Q: What does ML-r2SCAN meta-GGA give for orthorhombic Sr2AsF [#59]?
A: The energy offset of the second conduction band from the first is 0.1 eV.